1. PtAuBi2 in P-3m1: ML-r2SCAN+rVV10 ΔH$_f$ -0.17 eV per atom
2. orthorhombic LaGaO$_3$(001) covered by orthorhombic Ni$_3$B(001): ML-r2SCAN+rVV10 (remark: this method failed a lab check) work of separation (WoS) 2.09 J/m^2